ML estimates for materials that may not exist (not calculations).

ML-r2SCAN+rVV10 with HSE06 band edges gives the Bi$_{2}$In$_{4}$S$_{9}$ (100)/Sr$_{3}$P$_{4}$ (100) interface a band offset VBM(film) − VBM(substrate) of -1.51 eV. ML-r2SCAN+rVV10 with HSE06 band edges gives the TiO$_{2}$ (110) (P4$_{2}$/mnm)/SrSnO$_{3}$ (001) interface a band offset VBM(film) − VBM(substrate) of 0.74 eV. ML-r2SCAN+rVV10 with HSE06 band edges gives the Cs$_{2}$SnCl$_{6}$ (111)/HgCdTe$_{2}$ (001) [zincblende (100)] interface a band offset VBM(film) − VBM(substrate) of -3.15 eV. ML-r2SCAN+rVV10 with HSE06 band edges predicts that the Y$_{2}$Si$_{2}$O$_{7}$ (110)/Sr$_{4}$P$_{2}$O (101) interface, fit 2 has a band offset VBM(film) − VBM(substrate) of -3.85 eV. ML-r2SCAN+rVV10 with HSE06 band edges predicts that P21/c NdPO4(001) on P-4m2 AlInP2(100) [zincblende (110)], fit 3 (remark: 4f levels left out) has a band offset VBM(film) − VBM(substrate) of -3.42 eV. ML-r2SCAN+rVV10 with HSE06 band edges gives Fdd2 Ba3P4(110) on P63mc CdSe(0001)B, fit 2 a band offset VBM(film) − VBM(substrate) of 1.01 eV. ML-r2SCAN+rVV10 with HSE06 band edges gives the Te$_{2}$O$_{5}$ (001)/CuAlS$_{2}$ (110) interface a band offset VBM(film) − VBM(substrate) of -2.22 eV. ML-r2SCAN+rVV10 with HSE06 band edges gives the TiS$_{3}$ (10-1)/hexagonal Si$_{3}$N$_{4}$ (0001) interface a band offset VBM(film) − VBM(substrate) of 0.47 eV. ML-r2SCAN+rVV10 with HSE06 band edges predicts that the PtAs$_{2}$ (110)/SrF$_{2}$ (111) interface has a band offset VBM(film) − VBM(substrate) of 4.82 eV. ML-r2SCAN+rVV10 with HSE06 band edges gives the CaCN$_{2}$ (01-12)/InSb (100) interface a band offset VBM(film) − VBM(substrate) of -2.17 eV. ML-r2SCAN+rVV10 with HSE06 band edges gives the Ag$_{2}$O (110)/trigonal SiO$_{2}$ (10-10) interface, fit 3 a band offset VBM(film) − VBM(substrate) of 2.74 eV. ML-r2SCAN+rVV10 with HSE06 band edges predicts that the AgAlSe$_{2}$ (110)/Si (111) interface, fit 2 has a band offset VBM(film) − VBM(substrate) of -1.17 eV. ML-r2SCAN+rVV10 with HSE06 band edges gives the MnO$_{2}$ (110)/NaBiO$_{3}$ (0001) interface a band offset VBM(film) − VBM(substrate) of -0.39 eV. ML-r2SCAN+rVV10 with HSE06 band edges predicts that P3121 Se(10-10) on R-3m Bi2GeTe4(0001) has a band offset VBM(film) − VBM(substrate) of -0.18 eV. ML-r2SCAN+rVV10 with HSE06 band edges gives the cubic CdSe (110)/BaAu$_{2}$O$_{4}$ (100) interface a band offset VBM(film) − VBM(substrate) of 0.77 eV. ML-r2SCAN+rVV10 with HSE06 band edges gives the As$_{2}$Te$_{3}$ (001)/SrSb$_{2}$O$_{6}$ (11-20) interface a band offset VBM(film) − VBM(substrate) of 3.48 eV.